Estimated by a model fitted to DFT

ML-r2SCAN+rVV10 run on orthorhombic Li2PdO2(011) with a hexagonal LaBr3(10-10) overlayer finished: work of separation = 0.26 J/m²
ML-r2SCAN+rVV10 run on tetragonal TiAl(110) with a tetragonal YSi2(101) overlayer finished: work of separation = 2.74 J/m²
ML-r2SCAN+rVV10 run on I4/m Zr5Te4(110) on Fm-3m LaN(100) (remark: this method failed a lab check: work of separation) finished: work of separation = 1.37 J/m²
ML-r2SCAN+rVV10 run on cubic Ir3Ge7(100) with a cubic HoTe(100) overlayer finished: work of separation = 1.6 J/m²
ML-r2SCAN+rVV10 run on cubic La(110) with a β-Mo2N(001) overlayer finished: work of separation = 2.62 J/m²
ML-r2SCAN+rVV10 run on defect chalcopyrite ZnAl2Se4(100) with a tetragonal Zr5Te4(100) overlayer (remark: this method failed a lab check: work of separation) finished: work of separation = 0.84 J/m²
ML-r2SCAN+rVV10 run on P4/nmm CaHI(001) on Pna21 BiInO3(010) finished: work of separation = 0.3 J/m²
ML-r2SCAN+rVV10 run on PbFCl-type CaHBr(001) with an orthorhombic Cu3Sn(001) overlayer (remark: this method failed a lab check: work of separation) finished: work of separation = 0.23 J/m²
ML-r2SCAN+rVV10 run on cubic ScPt3(111) with a cubic ZrRh3(110) overlayer finished: work of separation = 3.77 J/m²
ML-r2SCAN+rVV10 run on cubic CuI(110) with a monoclinic BiO2(111) overlayer finished: work of separation = 0.74 J/m²
ML-r2SCAN+rVV10 run on tetragonal BaSe3(100) with a rhombohedral B(10-11) overlayer finished: work of separation = 1.97 J/m²
ML-r2SCAN+rVV10 run on Fm-3m Au(110) on Fm-3m Ag(110) finished: work of separation = 2.89 J/m²
ML-r2SCAN+rVV10 run on P63/mmc Tb(10-10) on P6/mmm BaAg5(10-10) finished: work of separation = 2.28 J/m²
ML-r2SCAN+rVV10 run on Fm-3m Al(100) on P6/mmm NbB2(10-11) finished: work of separation = 2.46 J/m²
ML-r2SCAN+rVV10 run on trigonal Ti2O(01-11) with a hexagonal NiSb(0001) overlayer finished: work of separation = 3.14 J/m²
ML-r2SCAN+rVV10 run on cubic SrTiO3(110) with a hexagonal Zr5Ge3(10-10) overlayer (remark: this method failed a lab check: work of separation) finished: work of separation = 2.59 J/m²
ML-r2SCAN+rVV10 run on P63/mmc TaS2(0001) on Fm-3m Th(100) finished: work of separation = 2.46 J/m²
ML-r2SCAN+rVV10 run on SrO-terminated cubic perovskite-type SrTiO3(001)/Al3Sc(111) interface (remark: this method failed a lab check: a work of adhesion's change between two substrates) finished: work of separation = 0.89 J/m²
ML-r2SCAN+rVV10 run on P-62m TaN(10-10) on R-3m Ba3V2O8(01-12) (remark: this method failed a lab check: work of separation) finished: work of separation = 1.33 J/m²
ML-r2SCAN+rVV10 run on tetragonal AlInAs2(100) [zincblende (110)] with an antiperovskite Sr3BiN(110) overlayer finished: work of separation = 0.77 J/m²
ML-r2SCAN+rVV10 run on Sn-terminated 211 MAX-type Ti2SnC(0001)/Cu(111) interface (remark: this method has passed no lab check, and failed one on pairs that react) finished: work of separation = 2.4 J/m²
ML-r2SCAN+rVV10 run on NaCl-type ThGe(100) with a monoclinic CuAl(001) overlayer finished: work of separation = 2.13 J/m²
ML-r2SCAN+rVV10 run on Fm-3m Ag(111) on Pnma ThS2(011) (remark: this method failed a lab check: work of separation) finished: work of separation = 0.95 J/m²
ML-r2SCAN+rVV10 run on cubic BaSnO3(100) with a rhombohedral PtTe(0001) overlayer (remark: this method failed a lab check: work of separation) finished: work of separation = 0.55 J/m²